Estimated by a model fitted to DFT

## LaCuOS(101) (P4/nmm) deposited on RbTmS₂(101̄4) (R3̄m)
ML-predicted r²SCAN+rVV10 results
ideal work of separation: 1.26 J/m2